Neural-network predictions

With ML-HSE06, we obtain for the point defect Sr_Cs in Cs3IO5 in Cmcm (remark: further charges may be stable) a transition level below conduction band (+1/0) of 1.15 eV.